ML-r²SCAN, against HSE06's band edges predicts that interstitial H in Lu2O2(O2) in C2/m has a defect's deepest level, from the nearer band edge of 2.0 eV.

ML-r²SCAN+rVV10 with HSE06 band edges gives a vanadium-for-cadmium substitution in Cd3Te2Se in Cc (remark: further charges may be stable) a transition level below conduction band (+1/0) of 0.6 eV.